ML-r²SCAN gives Au₂CsIn₃ (R-3m) an elastic shear modulus of 13.3 GPa.